Output of a DFT surrogate (not simulated directly)

[ML-r2SCAN] Sc9Ga2Sn9Pd3Ru4 (space group Cm): C_abs/V of a small sphere in water (700–1350 nm) = 4.36 μm²/μm³
[ML-r2SCAN+U] Na2Mg5Si4O14 (space group Cm, #8): elastic modulus = 168 GPa